Learned estimates of DFT results:

the Pnma LaLuO₃(100)/C2/m AlWO₄(201̄) interface was studied in ML-r2SCAN+rVV10 (remark: this method failed a lab check), where its work per unit area to separate the interface into two free surfaces equals 1.2 J/m².
the Fd3̄m Ge(110)/Cc Cu₂SnS₃(010) interface was studied in ML-r2SCAN+rVV10 (remark: this method failed a lab check), where its work per unit area to separate the interface into two free surfaces equals 1.8 J/m².
Within ML-r2SCAN+rVV10, the P3̄m1 BaMg₂P₂(0001)/P6₃/mmc K₃As(0001) interface (remark: this method failed a lab check) is found to have a work per unit area to separate the interface into two free surfaces of 0.6 J/m².
P-3m1 MgBr2(0001) on P-6m2 GaSe(0001) was studied in ML-r2SCAN+rVV10 (remark: this method failed a lab check), where its work per unit area to separate the interface into two free surfaces equals 0.2 J/m².
the Fm3̄m VN(100)/R3̄m Sb(0001) interface was studied in ML-r2SCAN+rVV10 (remark: this method failed a lab check), where its work per unit area to separate the interface into two free surfaces equals 0.6 J/m².
Within ML-r2SCAN+rVV10, the Pnma NiGe(001)/Pnnm RuSb₂(101) interface (remark: this method failed a lab check) is found to have a work per unit area to separate the interface into two free surfaces of 2.1 J/m².
Within ML-r2SCAN+rVV10, the P3̄1c Ti₆O(0001)/P3̄m1 Ge₂Sb₂Te₅(0001) interface (remark: this method failed a lab check) is found to have a work per unit area to separate the interface into two free surfaces of 2.2 J/m².
Within ML-r2SCAN+rVV10, R-3c LaAlO3(10-14) on P-3m1 SnS2(0001) (remark: this method failed a lab check) is found to have a work per unit area to separate the interface into two free surfaces of 0.4 J/m².
the R3̄m KYS₂(101̄4)/Pna2₁ BiInO₃(110) interface was studied in ML-r2SCAN+rVV10 (remark: this method failed a lab check), where its work per unit area to separate the interface into two free surfaces equals 0.9 J/m².
Within ML-r2SCAN+rVV10, the Pnma LaFeO₃(100)/P4/nmm SnO(001) interface (remark: this method failed a lab check) is found to have a work per unit area to separate the interface into two free surfaces of 0.5 J/m².
P6/mmm YCu5(0001) on Fd-3m MgAl2O4(100) was studied in ML-r2SCAN+rVV10 (remark: this method failed a lab check), where its work per unit area to separate the interface into two free surfaces equals 2.2 J/m².
the I4̄2d MgGeP₂(001)/R3̄c In₂O₃(0001) interface was studied in ML-r2SCAN+rVV10 (remark: this method failed a lab check), where its work per unit area to separate the interface into two free surfaces equals 1.6 J/m².
Within ML-r2SCAN+rVV10, the C2/m TaAs₂(201̄)/Fm3̄m TaN(100) interface (remark: this method failed a lab check) is found to have a work per unit area to separate the interface into two free surfaces of 2.1 J/m².
Fm-3m Pt(111) on P-4m2 Si3Ge(112) [diamond structure (110)] was studied in ML-r2SCAN+rVV10 (remark: this method failed a lab check), where its work per unit area to separate the interface into two free surfaces equals 4.2 J/m².
the Pnnm In₄Te₃(100)/P4₂/nmc ZrO₂(001) interface was studied in ML-r2SCAN+rVV10 (remark: this method failed a lab check), where its work per unit area to separate the interface into two free surfaces equals 0.4 J/m².
the P6₃mc AlN(112̄0)/R3̄m Bi₂Te₂S(0001) interface was studied in ML-r2SCAN+rVV10 (remark: this method failed a lab check), where its work per unit area to separate the interface into two free surfaces equals 0.4 J/m².
the P3̄m1 Ag₂F(011̄1)/F4̄3m GaP(110) interface was studied in ML-r2SCAN+rVV10 (remark: this method failed a lab check), where its work per unit area to separate the interface into two free surfaces equals 1.3 J/m².
the Fm3̄m BaF₂(111)/Fm3̄m Au(111) interface, lattice match 2 was studied in ML-r2SCAN+rVV10 (remark: this method failed a lab check), where its work per unit area to separate the interface into two free surfaces equals 0.5 J/m².
Im-3m Li(111) on Fm-3m CdO(100) was studied in ML-r2SCAN+rVV10 (remark: this method failed a lab check), where its work per unit area to separate the interface into two free surfaces equals 2.2 J/m².
R3m KNO3(11-20) on C2/c BiVO4(010) was studied in ML-r2SCAN+rVV10 (remark: this method failed a lab check), where its work per unit area to separate the interface into two free surfaces equals 0.5 J/m².
the Im3̄m W(110)/P2₁/m HfSe₃(001) interface was studied in ML-r2SCAN+rVV10 (remark: this method failed a lab check), where its work per unit area to separate the interface into two free surfaces equals 2.1 J/m².
P63/mmc Cr2AlC(0001) on P63/mmc Sc2O2S(0001) was studied in ML-r2SCAN+rVV10 (remark: this method failed a lab check), where its work per unit area to separate the interface into two free surfaces equals 2.0 J/m².
Within ML-r2SCAN+rVV10, the F4̄3m BAs(110)/P2₁/m HfSe₃(001) interface (remark: this method failed a lab check) is found to have a work per unit area to separate the interface into two free surfaces of 0.2 J/m².
Within ML-r2SCAN+rVV10, the P6₃/mmc BaAgSb(101̄2)/Pnma BaSi₂O₅(100) interface (remark: this method failed a lab check) is found to have a work per unit area to separate the interface into two free surfaces of 0.6 J/m².